According to ML-r²SCAN and r²SCAN+rVV10, In3Ga3Ag2Te7S in Pmc21 has a static dielectric constant of 12.